Estimates from a network trained on simulations for known or invented materials (not calculations).

[ML-r²SCAN+rVV10 shifted to the HSE06 gap] Cs₂TeS₃ (P2₁/c): direct absorption edge (α = 1 μm⁻¹) = 3.4 eV
[ML-r²SCAN shifted to the HSE06 gap] Mg₂HfS₄ (Cmmm): direct absorption edge (α = 1 μm⁻¹) = 3.1 eV
[ML-r²SCAN shifted to the HSE06 gap] RaRu₂O₆ (P3̄1m): direct absorption edge (α = 1 μm⁻¹) = 2.4 eV
[ML-r²SCAN+rVV10 shifted to the HSE06 gap] KGa₃Cl₈ (C2/m): direct absorption edge (α = 1 μm⁻¹) = 5.1 eV
[ML-r²SCAN+U+rVV10 shifted to the HSE06 gap] C₆H₂₄Ba₂N₂MgO₂₄ (P1̄): direct absorption edge (α = 1 μm⁻¹) = 5.7 eV
[ML-r²SCAN+rVV10 shifted to the HSE06 gap] Fe₇H₂BrF₄NO (P1̄): direct absorption edge (α = 1 μm⁻¹) = 2.3 eV
[ML-r²SCAN+rVV10 shifted to the HSE06 gap] C₁₄H₁₈Br₂Cl₂N₂ (P2₁): direct absorption edge (α = 1 μm⁻¹) = 4.6 eV
[ML-r²SCAN+rVV10 shifted to the HSE06 gap] KZnPS₃ (C2/m): direct absorption edge (α = 1 μm⁻¹) = 3.6 eV
[ML-r²SCAN+U shifted to the HSE06 gap] PbMn₂NiF₈ (Cmmm): direct absorption edge (α = 1 μm⁻¹) = 4.9 eV
[ML-r²SCAN+U+rVV10 shifted to the HSE06 gap] CuFe₂I₆Cl₂ (P1̄): direct absorption edge (α = 1 μm⁻¹) = 1.5 eV
[ML-r²SCAN+rVV10 shifted to the HSE06 gap] NaLi₂PSe₄ (I4̄2m): direct absorption edge (α = 1 μm⁻¹) = 3.3 eV
[ML-r²SCAN shifted to the HSE06 gap] TlLa4F13 (I-4): direct absorption edge (α = 1 μm⁻¹) = 7.0 eV